Approximate values from a learned model.

ML-r²SCAN+rVV10 run on Cs2TlCa2Cl7 (space group I4/mmm) finished: effective hole mass = 4.0 m_0
ML-r²SCAN+U run on Mn₂O₇Si₂ (space group C2/m, No. 12) finished: effective hole mass = 3.23 m_0
ML-r2SCAN meta-GGA run on HLi₂Nb₃O₆ (space group P6̄m2, No. 187) finished: effective hole mass = 1.19 m_0
ML-r2SCAN meta-GGA run on MgO₄W (space group P2/c, No. 13) finished: effective hole mass = 3.17 m_0
ML-r2SCAN meta-GGA run on EuGe₂O₆Rb (space group P1̄, No. 2) finished: effective hole mass = 12.1 m_0
ML-r2SCAN meta-GGA run on BaMg₂O₁₂Y₆ (space group P6̄, No. 174) finished: effective hole mass = 5.9 m_0
ML-r²SCAN+U+rVV10 run on BrCl₂Sn (space group P1̄, No. 2) finished: effective hole mass = 2.48 m_0
ML-r²SCAN+rVV10 run on Co₂Cs₂NiTe₄ (space group Fmmm, No. 69) finished: effective hole mass = 2.03 m_0